Estimates, from a fitted model

Columns: ML-estimated Young's modulus [GPa]; ML-estimated thermal conductivity [W m⁻¹ K⁻¹]; ML-estimated Debye characteristic temperature [K]; ML-estimated highest phonon frequency [cm⁻¹]; ML-estimated melting point [K]
YV, 69 14.8 251 200 1500
Ti0.885Cr0.112O0.0016S0.0002, 108 10.1 345 300 1600
Cd2PClO4, 72 2.13 314 1100 1400
O7Zr2Y2, 233 2.21 582 780 2500
Zr3ZnCN, 252 13.6 476 610 2200
cubic Sm4BCd (F-43m, #216), 72 2.68 201 340 1200
MnSi2, 291 10.3 729 480 1500
Hf2Ni0.2Cu0.8, 131 12.6 244 210 1500